{"compound": "LiPb(11-20)/K2PdCl6(111) interface", "method": "ML-r²SCAN+rVV10 with HSE06 band edges", "remark": "this method failed a lab check", "Schottky barrier height for electrons [eV]": 0.29}
{"compound": "ZnAlAsSe", "space_group": "R3m", "system": "N on Se's site, in the growth that favours it most", "method": "ML-r²SCAN with HSE06 band edges", "remark": "further charges may be stable", "ΔHf (EF = E_VBM + Eg/2) [eV]": 2.24}
{"compound": "Li5PaSi3SbO13", "space_group": "P21/c", "method": "ML-r²SCAN", "heat of formation [eV per atom]": -2.73}
{"compound": "K2LiCaPt5O10", "space_group": "C2/m", "method": "ML-r²SCAN", "shear modulus G [GPa]": 35.1}
{"compound": "Y6Mn2Sn", "space_group": "Immm", "method": "ML-r²SCAN", "predicted band-gap energy [eV]": 0.00}
{"compound": "a-Se-Sb-Ge-Nb (21 at.% Sb, 10 at.% Ge and 9 at.% Nb, balance Se)", "method": "ML-r²SCAN with HSE06's shift", "remark": "a learned potential made the glass; this method failed a lab check", "predicted optical gap E_opt from Tauc extrapolation [eV]": 1.47}
{"compound": "SrPtO3", "space_group": "I4/mcm", "system": "neutral O vacancy, O-rich", "method": "ML-r²SCAN", "formation energy E_f [eV]": 2.36}
{"compound": "F-43m ZnSe(100) on P63/mmc GaS(0001)", "method": "ML-r²SCAN+rVV10 with HSE06 band edges", "VBM of ZnSe relative to GaS [eV]": 1.09}
{"compound": "film of WB2 on AlGaSb2(001)", "method": "ML-r²SCAN with HSE06 band edges", "remark": "this method failed a lab check", "Schottky barrier height for electrons [eV]": 0.39}
{"compound": "BaFeAlO4", "space_group": "Imma", "method": "ML-r²SCAN+U and HSE06", "low-frequency dielectric constant": 15.1}
{"compound": "film of Yb3Si5 on AlAs(001)", "method": "ML-r²SCAN", "interface energy E_int [J/m²]": 0.25}
{"compound": "SrLaAlSiO6", "space_group": "F-43m", "method": "ML-HSE06", "heat of formation [eV per atom]": -3.20}
{"compound": "amorphous SiO2/HfO2 interface modified by an oxide layer of 75 at.% Eu and 25 at.% Be on a cation basis", "method": "ML-r²SCAN", "remark": "a learned potential made the glass; this method failed a lab check; the HfO2 is largely crystalline", "shift in threshold voltage [V]": -0.345}
{"compound": "C9H8Cl3NO2", "space_group": "P-1", "system": "Cl_C", "method": "ML-DD-RSH-CAM", "remark": "further charges may be stable", "trap level Et − Ev (+1/0) [eV]": 2.74}
{"compound": "Ca2Sb2O7", "space_group": "C2/m", "method": "ML-HSE06", "heat of formation [eV per atom]": -2.07}
{"compound": "YNbO4", "space_group": "C2/c", "system": "interstitial H, in the growth that favours it most", "method": "ML-r²SCAN with HSE06 band edges", "remark": "further charges may be stable", "ΔHf (EF = E_VBM + Eg/2) [eV]": 0.73}